formula	symmetry	case	method	remark	result
glassy GeSiAs (atomic ratio Ge:Si:As = 29:17:54)	-	-	an ML model of a learned potential	-	mass density 4.43 g cm⁻³
tetragonal Sb$_2$P$_3$N$_7$	P$\bar{4}$2$_1$m	-	ML-r²SCAN+rVV10	-	m$_h$ 1.33 m₀
cubic intermetallic Cu$_{32}$Ga$_{31}$ (1 0 0) surface	Pm$\bar{3}$m	-	ML-RPBE	-	OOH adsorption energy (RPBE) 3.53 eV
(B,Sm)O$_x$-inserted amorphous SiO$_2$/HfO$_2$ (inserted cations: 50% B, 50% Sm)	-	-	ML-r2SCAN meta-GGA	a learned potential made the glass; this method failed a lab check; the HfO2 is largely crystalline	shift in threshold voltage -0.336 V
hexagonal BaLaNiSnPt$_3$	P6$_3$/mmc	-	ML-r2SCAN meta-GGA	-	estimated band gap E$_g$ 0.00 eV
monoclinic RbAgSe$_2$ (rubidium silver selenide)	C2/m	(1 0 $\bar{1}$) facet	ML-r²SCAN+rVV10	-	surface energy γ 0.27 J m⁻²
tetragonal MgTa$_7$Te$_{22}$Pt$_8$	P4/m	-	ML-r²SCAN+rVV10	-	formation energy from the elements -0.45 eV per atom
monoclinic Ba$_2$Cu$_2$S$_3$ (barium copper sulfide)	C2/m	interstitial H atom (H$_{\mathrm{i}}$)	an ML model of the study of a defect (r²SCAN+rVV10, against HSE06's band edges)	further charges may be stable	defect formation energy E$_f$ (E$_F$ at midgap, most favorable chemical potentials) 1.25 eV